ML-HSE06 gives monoclinic Y₂Sc₄WN₈ (No. 8) a predicted E_g of 1.43 eV.